# Surrogate-model predictions (not first-principles results)

At the ML-HSEsol level, Li3Au5Se4 (R-3m, rhombohedral) shows a predicted energy gap of 2.05 eV.